1. monoclinic C8H4F4P2O4 (space group C2/c): ML-r2SCAN+rVV10 distance to the next valence band 0.007 eV
2. Sr5Nb4V6P10 (space group I4/mmm): ML-r²SCAN (remark: probably metallic, and in good metals electrons carry most of the heat) minimum lattice thermal conductivity 0.88 W/(m K)
3. cubic Ca5Ge6Zr6 (space group Im-3m): ML-r²SCAN elastic constant (C12) 39 GPa
4. tetragonal Ca2YHf3SbRu2 (space group P4mm): ML-r2SCAN+rVV10 formation energy with spin-orbit coupling -0.51 eV/atom